Rough figures, taken from calculations and perturbed at random

With approximate HSE06 hybrid DFT, we obtain for the (Sc_Hf–S_O) defect complex in monoclinic HfO2 (No. 14) (remark: a level of S_O–Sc_Hf may be missing) an Eb (S_O⁰ + Sc_Hf⁻¹ -> (S_O-Sc_Hf)⁻¹, energy cost of separating the pair) of -0.28 eV.